Within ML-r²SCAN, Pd₃Te₄ [P3̄m1, no. 164] is found to have an average linear thermal expansion coefficient at room temperature of 13.8 ×10⁻⁶ K⁻¹.